* Ag$_{8}$Ga$_{7}$SbSe$_{8}$S$_{8}$ [P1, no. 1], at 300 K: ML-r2SCAN+rVV10 phonon thermal conductivity of the isotopically pure crystal 0.4 W/(m·K)
* Mg$_{5}$CdSe$_{3}$S$_{3}$ [C2/m, no. 12], at 300 K: ML-r2SCAN+rVV10 phonon thermal conductivity of the isotopically pure crystal 3 W/(m·K)
* MgSiSb$_{2}$ [I$\bar{4}$2d, no. 122], at 300 K: ML-r2SCAN+rVV10 phonon thermal conductivity of the isotopically pure crystal 12 W/(m·K)
* Be$_{7}$ZnSi$_{4}$ [P$\bar{4}$3m, no. 215]: ML-r2SCAN+rVV10 r2SCAN-BTE orientationally averaged lattice thermal conductivity at 300 K in the isotopically pure limit 13 W/(m·K)
* Y$_{2}$Mn$_{2}$SnW$_{3}$O$_{16}$ [P2/c, no. 13]: ML-r2SCAN r2SCAN-BTE orientationally averaged lattice thermal conductivity at 300 K in the isotopically pure limit 2.8 W/(m·K)
* Li6Nd2Te3S3 [P63/m], at 300 K: ML-r2SCAN+rVV10 phonon thermal conductivity of the isotopically pure crystal 1.8 W/(m·K)
* LN [R3c, no. 161], at 300 K: ML-r2SCAN phonon thermal conductivity of the isotopically pure crystal 5 W/(m·K)
* CdZn2S3 [Imm2], temperature: 300: ML-r2SCAN+rVV10 r2SCAN-BTE orientationally averaged lattice thermal conductivity at 300 K in the isotopically pure limit 14 W/(m·K)
* BiGaCl$_{6}$ [Cm, no. 8]: ML-r2SCAN r2SCAN-BTE orientationally averaged lattice thermal conductivity at 300 K in the isotopically pure limit 0.4 W/(m·K)
* monoclinic double perovskite strontium yttrium niobate, at 300 K: ML-r2SCAN phonon thermal conductivity of the isotopically pure crystal 2.9 W/(m·K)
* Mg4Cd2Hg2Te3S5 [P21], at 300 K: ML-r2SCAN+rVV10 phonon thermal conductivity of the isotopically pure crystal 1.2 W/(m·K)
* Ca2Cu3O5 [Immm], at 300 K: ML-r2SCAN phonon thermal conductivity of the isotopically pure crystal 6 W/(m·K)
* YBi(PO4)2 [I-4m2], at 300 K: ML-r2SCAN phonon thermal conductivity of the isotopically pure crystal 7 W/(m·K)
* ZnAl$_{2}$SnN$_{4}$ [Pmn2$_{1}$, no. 31], temperature: 300: ML-r2SCAN r2SCAN-BTE orientationally averaged lattice thermal conductivity at 300 K in the isotopically pure limit 59 W/(m·K)
* Be$_{8}$Cd$_{8}$Si$_{16}$As$_{31}$P [P1, no. 1]: ML-r2SCAN r2SCAN-BTE orientationally averaged lattice thermal conductivity at 300 K in the isotopically pure limit 13 W/(m·K)
* Li4SeO5 [C2/c], at 300 K: ML-r2SCAN phonon thermal conductivity of the isotopically pure crystal 9 W/(m·K)
* CdHg$_{2}$Te$_{3}$ [Imm2, no. 44], temperature: 300: ML-r2SCAN r2SCAN-BTE orientationally averaged lattice thermal conductivity at 300 K in the isotopically pure limit 0.8 W/(m·K)
* FrY$_{12}$MnGa$_{3}$As$_{16}$ [P1, no. 1], temperature: 300: ML-r2SCAN r2SCAN-BTE orientationally averaged lattice thermal conductivity at 300 K in the isotopically pure limit 2.3 W/(m·K)
* Hf2V3Ag3SnO15 [Cmme], at 300 K: ML-r2SCAN phonon thermal conductivity of the isotopically pure crystal 1.3 W/(m·K)
* CoGaCr$_{2}$O$_{6}$ [R3, no. 146], at 300 K: ML-r2SCAN+U phonon thermal conductivity of the isotopically pure crystal 24 W/(m·K)
* β-sodium gallate: ML-r2SCAN r2SCAN-BTE orientationally averaged lattice thermal conductivity at 300 K in the isotopically pure limit 10 W/(m·K)
* Na$_{3}$YIn$_{2}$S$_{6}$ [Cc, no. 9], at 300 K: ML-r2SCAN phonon thermal conductivity of the isotopically pure crystal 1.2 W/(m·K)
* Lu$_{2}$O$_{2}$Te [I4/mmm, no. 139], temperature: 300: ML-r2SCAN r2SCAN-BTE orientationally averaged lattice thermal conductivity at 300 K in the isotopically pure limit 5 W/(m·K)
* ErZrO$_{2}$(O$_{2}$) [Cm, no. 8], temperature: 300: ML-r2SCAN r2SCAN-BTE orientationally averaged lattice thermal conductivity at 300 K in the isotopically pure limit 11 W/(m·K)